Values estimated by a neural network (not simulated directly):

When amorphous SiO2–La2O3–Sc2O3 (62.1 mol% SiO2, 24.8 mol% La2O3, 13.1 mol% Sc2O3) is calculated with ML-r2SCAN (remark: a learned potential made the glass), the predicted gap with tail states is 4.48 eV.
We ran ML-r2SCAN on Nb5P4 (space group P41212, No. 92) (remark: without LO-TO splitting) and found that its top optical phonon is 430 cm-1.